Estimated by a model fitted to DFT

Formula; Symmetry; System; Functional; Remark; Result
zircon-type HfSiO4; -; F_{i}–N_{O} complex; ML-HSE06; -; pair binding energy for N_{O}′ + F_{i}′ ⇌ (N_{O}-F_{i})′′ (> 0 is attractive) -0.38 eV
4H-SiC; -; Te_{Si}–Ge_{C} complex; surrogate HSE06; -; pair binding energy for Fermi level at the valence band maximum (> 0 is attractive) -0.1 eV
zinc-blende BN; -; Cu_{i}–Br_{N} complex; ML-estimated HSE06; -; pair binding energy for Fermi level at the valence band maximum (> 0 is attractive) -2.31 eV
cubic Sc2O3; Ia-3; vacancy-mediated sulfur diffusion on the oxygen sublattice, bixbyite, q = +2; ML-estimated r²SCAN; -; migration barrier 1.8 eV
baddeleyite-type HfO2; -; Cr_{i}–Ti_{Hf} complex; surrogate HSE06; -; pair binding energy for Ti_{Hf}′ + Cr_{i}• ⇌ (Ti_{Hf}-Cr_{i})× (> 0 is attractive) 0.9 eV
rhombohedral AlLaO3; -; defect pair of a vanadium interstitial defect and a hafnium-on-aluminum substitution; ML-HSE06; -; pair binding energy for Hf_{Al}• + vanadium_{i}•••• ⇌ (Hf_{Al}-vanadium_{i})••••• (> 0 is attractive) -0.52 eV
tetragonal TiSrO3; I4/mcm; nickel diffusing interstitially, tetragonal, q = +2; ML-r²SCAN; -; migration barrier 1.94 eV
α-GaN; -; Zn_{Ga}–Sb_{Ga} complex; surrogate HSE06; -; pair binding energy for Fermi level at the conduction band minimum (> 0 is attractive) 0.94 eV
rhombohedral YOF; R-3m; ruthenium diffusing interstitially, rhombohedral, q = +1; ML-predicted r²SCAN; -; migration barrier 1.99 eV
monoclinic ZrHfO4; Pc; Sr_{Hf}–Al_{Hf} complex, alloy in an ordered configuration; ML-HSE06; -; pair binding energy for neutral defects (> 0 is attractive) 1.42 eV
wurtzite AlN; -; C_{i}–Lu_{Al} complex; ML-predicted HSE06; shallow levels aren't counted; (4+/2+) level relative to the valence band maximum 0.71 eV
theta-Al2O3; C2/m; Cl_{O}–As_{Al} complex; surrogate HSE06; -; pair binding energy for As_{Al}× + Cl_{O}• ⇌ (As_{Al}-Cl_{O})• (> 0 is attractive) 0.61 eV